BaAuSn4 (Cmcm) was studied in ML-DFT-r2SCAN, where its predicted band gap equals 0.00 eV.